Estimated by a model fitted to DFT

ML-predicted r2SCAN+rVV10 predicts that P-3m1 Co2AlSi2(11-20) on Fm-3m Ni(111) has a separation work of 4.31 J m-2.
ML-predicted r2SCAN+rVV10 gives trigonal SrZn2As2(10-11) with a hexagonal Cr2AlC(10-10) overlayer (remark: this method failed a lab check: work of separation) a separation work of 0.97 J m-2.
ML-predicted r2SCAN+rVV10 predicts that perovskite YScO3(100) with a hexagonal Hf5Si3(10-10) overlayer (remark: this method failed a lab check: work of separation) has a separation work of 2.46 J m-2.
ML-predicted r2SCAN+rVV10 predicts that Fm-3m Ag(111) on Fddd TiGe2(111) has a separation work of 1.5 J m-2.
ML-predicted r2SCAN+rVV10 gives tetragonal Cu2ZnGeSe4(001) with a cubic SrPd2(100) overlayer (remark: this method failed a lab check: work of separation) a separation work of 2.01 J m-2.
ML-predicted r2SCAN+rVV10 gives palmierite-type Ba3V2O8(01-12) with a cubic NaCl(110) overlayer a separation work of 0.87 J m-2.
ML-predicted r2SCAN+rVV10 gives Pm-3m AuZn(111) on P63/mmc Ti(10-11) a separation work of 3.64 J m-2.
ML-predicted r2SCAN+rVV10 predicts that orthorhombic BaBr2(101) with a fcc Pd(110) overlayer (remark: this method failed a lab check: work of separation) has a separation work of 0.88 J m-2.